Crystal  Symmetry  System  Method  Remark  Transition level above valence band (0/-1) [eV]
hexagonal InYO3  P63/mmc  Mg substitutional on In (Mg_In)  ML-r2SCAN with HSE06 band edges  further charges may be stable  1.0